Surrogate-model predictions for real and hypothetical materials (not calculations).

crystal, method, electron barrier height [eV]
Pt3Sn(111) on top of Ta2O5(100), ML-r2SCAN+rVV10 with HSE06 band edges, 1.0